BaPdSn [Pnma] was studied in ML-r2SCAN meta-GGA, where its heat of formation equals -0.78 eV per atom.
Within ML-r2SCAN+rVV10, a-HfO$_{2}$-Ta$_{2}$O$_{5}$-ZrO$_{2}$ (15.6 mol% Ta$_{2}$O$_{5}$ and 15 mol% ZrO$_{2}$, balance HfO$_{2}$) (remark: a learned potential made the glass) is found to have a mass density of 8.58 g cm⁻³.
Within ML-r2SCAN+rVV10, a-Se$_{52}$As$_{26}$Sb$_{18}$S$_{4}$ (remark: a learned potential made the glass) is found to have a per-atom formation energy of -0.09 eV per atom.
HfPd6Au2 [P42/mnm] was studied in ML-r2SCAN meta-GGA, where its free-carrier plasma frequency equals 4.08 eV.